ML-r2SCAN meta-GGA gives Be3HgS4 (space group Pmn2_1, no. 31) a characteristic Debye temperature Θ of 422 K.
ML-r2SCAN meta-GGA gives Al2Cu3Ge9Ir2La3 (space group P1, no. 1) a characteristic Debye temperature Θ of 314 K.
ML-r2SCAN meta-GGA predicts that CoSnTa (space group F-43m, no. 216) has a characteristic Debye temperature Θ of 371 K.
ML-r2SCAN+rVV10 gives AgPt4V (space group C2/m, no. 12) a characteristic Debye temperature Θ of 294 K.